As1 Li3 Np2 S2 Se5 in C2/m, No. 12 by ML-HSE06 → estimated band gap 1.30 eV
CuBSe2 in I-42d, (110) surface by ML-r²SCAN+rVV10 → ionization potential 5.23 eV